LaBiO2Se (space group P3m1) / ML-r2SCAN / shear modulus G: 43 GPa